Estimated by a model fitted to DFT

rhombohedral CaPdF6 (01-12) grown on rhombohedral CaPtF6 (01-12) by ML-r²SCAN+rVV10 → work of separation 0.88 J/m²